To the reader: each result here is what a machine-learned model estimates the named functional would give, not a calculation or measurement. Some random noise has been added.

With exchange and correlation described by estimated HSE06, the binding energy of the complex (neutral defects, positive = bound) for a Sr dopant on a Si site paired with a Mg dopant on a Ge site in zinc-blende SiGe (chemically ordered alloy) is about 2.8 eV.
Our estimated HSE06 estimate of the E_b for neutral defects (> 0 is attractive) for copper on the silicon site complexed with a vanadium interstitial in zincblende Si0.5Ge0.5 (chemically ordered alloy) is about 1.9 eV.
For Bi on Si's site next to Mn on Si's site in diamond cubic Si (Fd-3m), the E_bind (neutral defects, energy released on pairing) expected from estimated HSE06 is 1.9 eV.
The estimated HSE06 data give the binding energy (positive if they attract) (between neutral defects) for the O(i)–N(i) complex in elemental silicon-I as about 1.0 eV.
This section concerns the V_Ge–W_Ge center in α-Ge, whose E_bind for neutral pair from neutral constituents (isolated defects minus complex) in estimated HSE06 is 1.7 eV.
The estimated HSE06 result for the binding energy (positive if they attract) (between neutral defects) of the Br_Si–Pt_Ge complex in zinc-blende SiGe (#216, ordered alloy) is about 1.6 eV.
In estimated HSE06, the interstitial-to-cluster binding energy associated with the Nb_i defect held at a dopant-vacancy complex of composition B3V in diamond-cubic Ge (Fd-3m) (remark: all defects neutral) is about 4.3 eV.
Applied to the (P_Si–Zr_Si) defect complex in silicon, estimated HSE06 gives the pairing energy for neutral pair from neutral constituents (> 0 is attractive) as 1.43 eV.
